Task: estimate the ML-HSE06 hybrid DFT result for Nb₂Pd₂Pt (Immm).
Answer: estimated band gap 0.00 eV